Machine-learning estimates for possibly hypothetical materials

Within ML-r2SCAN with HSE06 band edges, Rh2Si in contact with diamond(001) (remark: this method failed a lab check) is found to have a Schottky barrier Φ_n of 4.57 eV.